Estimates for ideal, clean interfaces

| Compound | Method | Remark | Work of separation [J/m^2] |
|---|---|---|---|
| HoMg (100) on a ZrH2 (112) substrate | estimated r2SCAN+rVV10 | - | 2.28 |
| BiOBr (001) on a CaZn2P2 (10-11) substrate | estimated r2SCAN+rVV10 | - | 0.39 |
| HoTe (100) on a TiSe2 (0001) substrate | estimated r2SCAN+rVV10 | - | 0.91 |
| Ta3S2 (010) on a tetragonal YSi2 (001) substrate | estimated r2SCAN+rVV10 | - | 0.45 |
| Co2Si (001) on a Ta2Si (101) substrate | estimated r2SCAN+rVV10 | - | 4.6 |
| Cu2CdSnS4 (001) on a SrMoO4 (001) substrate | estimated r2SCAN+rVV10 | - | 0.51 |
| Co2MnSi (111) on a BaS3 (101) substrate | estimated r2SCAN+rVV10 | this method failed a lab check: work of separation | 2.32 |
| ZrTe2 (0001) on a SrPd5 (10-10) substrate | estimated r2SCAN+rVV10 | - | 1.42 |
| BAs (111)A on a CaCd2As2 (0001) substrate | estimated r2SCAN+rVV10 | - | 0.49 |
| NbP (001) on a MoP (10-11) substrate | estimated r2SCAN+rVV10 | - | 4.34 |
| Ta2GaC (0001) on a K (100) substrate | estimated r2SCAN+rVV10 | - | 1.15 |
| TaN (10-10) (P-6m2) on a CuAl (11-2) substrate | estimated r2SCAN+rVV10 | - | 2.08 |
| ZrSi2 (021) on a Zr2Se (100) substrate | estimated r2SCAN+rVV10 | - | 2.15 |
| CoGa (110) on a LaCuO3 (01-12) substrate | estimated r2SCAN+rVV10 | - | 3.07 |
| Ti6O (0001) on a MgPd (111) substrate | estimated r2SCAN+rVV10 | - | 3.6 |
| Pm-3m Sr3BiN(110) on I-4 Cu2ZnSnS4(100) | estimated r2SCAN+rVV10 | - | 1.13 |
| Al (111) on a TbMg (111) substrate | estimated r2SCAN+rVV10 | - | 2.26 |
| Fm-3m ZrC(100) on R-3m Bi(01-12) | estimated r2SCAN+rVV10 | - | 1.45 |
| ZnO (10-10) on a SnTe (100) substrate | estimated r2SCAN+rVV10 | - | 0.82 |
| La2O2Te (101) on a Mg3Sb2 (01-11) substrate | estimated r2SCAN+rVV10 | - | 0.39 |
| Pt2Si (101) on a TaSe3 (10-1) substrate | estimated r2SCAN+rVV10 | - | 0.71 |
| LaOF (101) on a V2O5 (001) substrate | estimated r2SCAN+rVV10 | - | 0.41 |
| ScS (100) on a TbZn (110) substrate | estimated r2SCAN+rVV10 | - | 1.45 |
| SrMg (111) on a Cd (0001) substrate | estimated r2SCAN+rVV10 | - | 1.36 |
| LaSb (100) on a GaO2H (100) substrate | estimated r2SCAN+rVV10 | this method failed a lab check: work of separation | 0.86 |
| Fm-3m ZrB12(100) on P21/m HfSe3(101) | estimated r2SCAN+rVV10 | this method failed a lab check: work of separation | 1.3 |
| hexagonal C (0001) on a PbS (111) substrate | estimated r2SCAN+rVV10 | this method failed a lab check: work of separation | 0.28 |
| P-3m1 HfTe2(0001) on C2/m Nb2Se(001) | estimated r2SCAN+rVV10 | - | 0.56 |
| FePd (001) on a Bi2Se3O10 (110) substrate | estimated r2SCAN+rVV10 | this method failed a lab check: work of separation | 3.04 |
| Ti2N (210) on a ZrRu (110) substrate | estimated r2SCAN+rVV10 | - | 3.71 |
| V3Ge (111) on a NaTmS2 (0001) substrate | estimated r2SCAN+rVV10 | this method failed a lab check: work of separation | 1.38 |
| Bi2SiO5 (100) on a BeSe (110) substrate | estimated r2SCAN+rVV10 | - | 1.3 |